Estimates, from a fitted model

ML-estimated highest phonon frequency ω_max [cm⁻¹]:
CeC 655
GaCd₃H₂O₈ 2003
PtBr₂ 252
CoN2 1053
ZrSnS 295
CuCdTmTe₃ 172
NI₃ 793
Ga0.56Co1.44O3 711
Al5BrNi2O12 875
Ca₁₁S₂₄I₄ 456
SrSO₃ (space group P2₁/m, #11) 1052
YGaSi 344
Sn₂CoLi 371
Zr₂Gd₆Sr₅O₁₈ 690
CsFeO2 708
Ni₂Pt 263
PdAg₂I₆ 182
Rh₂B₃ 733
Rh₄CeSb₁₂ 228
Cs2P2O4 1011
LaO₆ 1298
NaCrC₂O₆ 1540
La₂Rb₂As₂Se₉ 286
K2NaIn0.97La0.03F6 531